Neural-network predictions for real and hypothetical materials:

crystal & space group & method & plasma frequency [eV] \\
\hline
AuIrCu$_{3}$Ga$_{2}$ & I4/m & ML-DFT-r2SCAN & 5.5 \\
Zn$_{11}$Al$_{5}$Mg$_{4}$Hf & Imma & ML-DFT-r2SCAN & 4.3 \\
RhRuNiSb & F$\bar{4}$3m & ML-DFT-r2SCAN & 3.6 \\
CoZr$_{3}$Si$_{3}$ & P2$_{1}$2$_{1}$2$_{1}$ & ML-DFT-r2SCAN & 1.7 \\
Zn$_{6}$Gd$_{2}$Si$_{3}$ & Cmmm & ML-DFT-r2SCAN & 2.8 \\
IrRu$_{2}$HfB & I4/mcm & ML-DFT-r2SCAN & 3.6 \\
V$_{4}$PtSe$_{8}$ & P6$_{3}$/mmc & ML-DFT-r2SCAN & 1.4 \\
Zn$_{6}$Al$_{2}$Ba & Immm & ML-DFT-r2SCAN & 5.1 \\
Au$_{4}$NiGaAl$_{4}$La$_{2}$ & I4$_{1}$/amd & ML-DFT-r2SCAN & 4.6 \\
IrNi$_{3}$Sr$_{2}$As$_{4}$ & P$\bar{4}$m2 & ML-DFT-r2SCAN & 3.6 \\
Sn$_{2}$Pt$_{4}$Y$_{3}$ & C2/m & ML-DFT-r2SCAN & 3.6 \\
Sc2Zn3Cu & P63/mmc & ML-DFT-r2SCAN & 3.9 \\
RhGeP & Amm2 & ML-DFT-r2SCAN & 3.5 \\
Mg3Ga3Al2 & Cmcm & ML-DFT-r2SCAN & 5.1 \\
TiMoSi2 & P3 & ML-DFT-r2SCAN & 2.3 \\
Pd$_{5}$Sc$_{3}$ & Cmmm & ML-DFT-r2SCAN & 4.0 \\